Source of all values: a machine-learned model estimating the named method's output, not calculations or measurements. Some random noise has been added.

Property: work of separation (relaxed, with the impurity staying on whichever surface gives the lower energy); system: the In(101)/ZrO2(101) (tetragonal zirconia structure) stack with 2.6e14 atoms/cm² of O between the layers (remark: this method failed a lab check: a work of adhesion's change between two substrates); estimated r2SCAN+rVV10 value: 1.3 J/m2.
In estimated r2SCAN+rVV10, the relaxed separation energy per unit area associated with ZrO2(210) (polar orthorhombic hafnia structure) covered first with Cl at 0.19 monolayer coverage and then with TiAl(101) (remark: this method failed a lab check: a work of adhesion's change between two substrates) is about 0.8 J/m².
The relaxed separation energy per unit area that estimated r2SCAN+rVV10 assigns to W(110) on WO2(111) (tugarinovite structure) with an amount of Al equivalent to 0.25 ML where the two meet (remark: this method has passed no lab check, and failed one on pairs that react) is 2.3 J/m².
The work of adhesion (energy per area to part the interface into relaxed surfaces, leaving the impurity where the energy is lower) that estimated r2SCAN+rVV10 assigns to the TiN(001)/rock salt-type TaN(001) junction incorporating 2.6 atoms of P per square nanometre (remark: this method has passed no lab check, and failed one on pairs that react) is 1.1 J/m².
The predicted relaxed work of separation (impurity left on the energetically preferred surface) for Pd(001) on BaO-ended cubic perovskite-type BaTiO3(001) with 12.6 Mn atoms per square nanometre between them (remark: this method failed a lab check: a work of adhesion's change between two substrates), using estimated r2SCAN+rVV10, is 1.6 J/m2.
Method: estimated r2SCAN; property: relaxed adhesion energy (work per area to split the interface, minimized over which surface keeps the impurity); structure: the Sc(0001)/sinoite-type Si2N2O(110) interface with P at a dose of 1.1e15 cm^-2 (remark: not checked against measurements); value: 1.3 J/m2.
For Sn(100) deposited over 9.6e14 Si atoms per square centimetre on rock salt-type VC(110) (remark: not checked against measurements), we find the estimated r2SCAN relaxed interfacial work of separation to be 1.1 J/m2.
In the estimated r2SCAN+rVV10 description of V(110)/TiO2(100) (rutile structure) with an amount of Zr equivalent to 1/4 ML between film and substrate (remark: this method failed a lab check: a work of adhesion's change between two substrates), the relaxed work of separation (cost per unit area of detaching the film, with the impurity on the more favourable face) is 2.95 J/m².
What does estimated r2SCAN+rVV10 give for the separation energy per unit area (after relaxation, impurity kept on the side that minimizes the energy) of Mo(110) on ζ-Fe2N-type W2C(111) with 10.2 atoms of S per square nanometre between them (remark: this method has passed no lab check, and failed one on pairs that react)? 1.9 J/m2.
Density functional theory with estimated r2SCAN+rVV10 puts the work of separation (relaxed separated slabs minus the joined interface, per unit area, with the impurity on its preferred side) for the In(101)/NbB(010) (CrB structure) junction incorporating Mg at a dose of 1.2e15 cm^-2 (remark: this method has passed no lab check, and failed one on pairs that react) at 1.6 J/m2.
According to estimated r2SCAN+rVV10, the relaxed adhesion energy (work per area to split the interface, minimized over which surface keeps the impurity) for the W(110)/CuAl2-type Ta2B(101) interface after the addition of 0.33 ML of Mn (remark: this method has passed no lab check, and failed one on pairs that react) equals 5.2 J/m2.
Our estimated r2SCAN estimate of the relaxed work of adhesion for the Sn(100)/Hf-ended aluminium diboride-type HfB2(0001) boundary decorated with a sheet density of 7.8e14 S atoms per cm² (remark: not checked against measurements) is about 0.3 J/m².
We consider a layer of AgMg(110) on a substrate of IrO2(100) (rutile structure) with S at 8.3 atoms per nm² sandwiched between them (remark: this method has passed no lab check, and failed one on pairs that react), for which the estimated r2SCAN+rVV10 interfacial work of separation (both surfaces relaxed, impurity retained by the one that binds it more strongly) is 1.8 J/m².
We report the estimated r2SCAN+rVV10 work of adhesion (energy per area to part the interface into relaxed surfaces, leaving the impurity where the energy is lower) for IrO2(101) (rutile structure) coated with Ag(001), with 7.1 atoms/nm² of Cr at the boundary (remark: this method has passed no lab check, and failed one on pairs that react) as about 1.9 J/m2.
For the Cr(110)/YAlO3(001) (orthorhombic perovskite structure) junction incorporating F at 12.8 atoms per nm² (remark: this method failed a lab check: a work of adhesion's change between two substrates), we find the estimated r2SCAN+rVV10 work of adhesion (energy per area to part the interface into relaxed surfaces, leaving the impurity where the energy is lower) to be 0.86 J/m2.
If estimated r2SCAN is used for In(101) bonded to HfSi(111) (FeB structure) with Cr at 0.90 monolayer coverage in between (remark: not checked against measurements), the resulting separation energy per unit area (after relaxation, impurity kept on the side that minimizes the energy) is 2.57 J/m².
